Estimates from a network trained on simulations for known or invented materials (not calculations)

Ba<sub>2</sub>La<sub>12</sub>Te<sub>9</sub>AtN<sub>7</sub> in C2/c, at 300 kelvin by ML-r²SCAN+rVV10 → median phonon mean free path for heat conduction 15.1 nm
Cd2Al3CrO8 in R-3m, at 300 K by ML-r²SCAN+U → median phonon mean free path for heat conduction 75 nm
Ge<sub>2</sub>TeS in P2<sub>1</sub>/m, at 300 kelvin by ML-r²SCAN+rVV10 → median phonon mean free path for heat conduction 3.9 nm
BiCa<sub>2</sub>InO<sub>6</sub> in R3, at 300 kelvin by ML-r²SCAN → median phonon mean free path for heat conduction 77 nm
TbOCl in R-3m, at 300 kelvin by ML-r²SCAN+rVV10 → median phonon mean free path for heat conduction 46 nm
PrAlSi<sub>2</sub>S<sub>6</sub> in Fddd, at 300 kelvin by ML-r²SCAN+rVV10 → median phonon mean free path for heat conduction 45 nm
Lu<sub>2</sub>MgTe<sub>4</sub> in Fd-3m, at 300 kelvin by ML-r²SCAN+rVV10 → median phonon mean free path for heat conduction 103 nm
Zn<sub>2</sub>MgSi<sub>2</sub>O<sub>7</sub> in P-42<sub>1</sub>m, at 300 kelvin by ML-r²SCAN → median phonon mean free path for heat conduction 61 nm
RbLuS2 in R-3m, at 300 K by ML-r²SCAN+rVV10 → median phonon mean free path for heat conduction 26.5 nm
CuMgSnVO6 in P-1, at 300 K by ML-r²SCAN+U → median phonon mean free path for heat conduction 29.3 nm
Nd₃MnAlS₇ in #173, temp. 300 K by ML-r²SCAN → median phonon mean free path for heat conduction 48 nm
BaSr<sub>2</sub>V<sub>2</sub>O<sub>8</sub> in P1, at 300 kelvin by ML-r²SCAN → median phonon mean free path for heat conduction 9.3 nm